compound, theory, remark, reversible work per unit area to separate the interface into two free surfaces [J/m²]
Os (0001) on top of Al-ended Ta2AlC (0001) (211 MAX type), ML-r2SCAN+rVV10, this method failed a lab check, 4.91
Mo(110) on VC(001) (rock salt structure), ML-r2SCAN+rVV10, this method failed a lab check, 4.11
TiAl (101) on top of VN (001) (rock salt type), ML-r2SCAN+rVV10, this method failed a lab check, 2.41
RuAl(110) on AlF3(10−10) (rhombohedral trifluoride structure), ML-r2SCAN+rVV10, this method failed a lab check, 0.30
Sc (0001) on top of YTaO4 (−111) (M′-fergusonite type), ML-r2SCAN+rVV10, this method failed a lab check, 2.20
Pt3Sn (111) on top of Al2O3 (0001) (corundum structure), ML-r2SCAN+rVV10, this method failed a lab check, 1.24
Ta (110) on top of GaN (10−10) (wurtzite type), ML-r2SCAN+rVV10, this method failed a lab check, 3.37
Ni (001) on top of NaTaO3 (120) (orthorhombic perovskite type), ML-r2SCAN+rVV10, this method failed a lab check, 1.28
Ir (111) on top of Y2Si2O7 (110) (thortveitite type), ML-r2SCAN+rVV10, this method failed a lab check, 1.14
Na(110) on LaScO3(001) (orthorhombic perovskite structure), ML-r2SCAN+rVV10, this method failed a lab check, 0.63
Hf (0001) on top of Al-ended Ti2AlC (0001) (211 MAX type), ML-r2SCAN+rVV10, this method failed a lab check, 3.54
Ce (001) on top of Li2SiO3 (100) (lithium metasilicate type), ML-r2SCAN+rVV10, this method failed a lab check, 0.68